Estimates from a network trained on simulations for possibly hypothetical materials.

ML-r2SCAN+rVV10 predicts that Ta0.52Si0.37Ti0.11O2.26 glass (remark: a learned potential made the glass) has a Young's modulus of 78 GPa.